Approximate values from a learned model for known or invented materials (not simulated directly)

an ML model of a dielectric-dependent hybrid + spin-orbit coupling predicts that the junction between LaₓBi₁₋ₓInO₃ (x = 0.5) and CaZrO₃, strained to SrHfO₃ (001) (remark: this method failed a lab check) has an electron barrier from the first layer into the second of 1.03 eV.

an ML model of a dielectric-dependent hybrid + spin-orbit coupling gives the junction between β-(LuₓGa₁₋ₓ)₂O₃ (x = 0.75) and β-(AlₓGa₁₋ₓ)₂O₃ (x = 0.25), strained to β-Al₀.₇₅Ga₁.₂₅O₃ (2̄01) (remark: this method failed a lab check) an electron barrier from the first layer into the second of -0.91 eV.